compound; space group; case; method; remark; result
a-ErNbO₄–1L-MoTe₂ interface; -; -; ML-r2SCAN with hybrid band edges; "a learned potential made the glass; this method failed a lab check; 4f levels left out"; ΔEc (ErNbO₄ relative to MoTe₂) 0.96 eV
Ti₂Nb₄Ga₃C₃; C2/c; -; ML-r²SCAN; -; B0 177 GPa
monolayer GeS on NbS2; -; -; ML-r2SCAN+rVV10 with HSE06 band edges; this method failed a lab check; ΦBn 2.21 eV
Ba₃Nb₂O₅Cr₂; I4/mmm; -; ML-r²SCAN; -; predicted electronic band gap 0.00 eV
BaSnO₃; Pm3̄m; N_{O}; ML-HSE; further charges may be stable; (-/0) charge transition level above the VBM 2.26 eV
ZrWSi; P4/nmm; -; ML-r²SCAN; -; B0 192 GPa
GdNbO₄; I4₁/a; -; ML-r2SCAN, with HSE06's ε∞; -; static k value 18.7
Ru3IrZnPt3; R-3m; (01-18) surface; ML-RPBE; -; RPBE adsorption energy of S -1.95 eV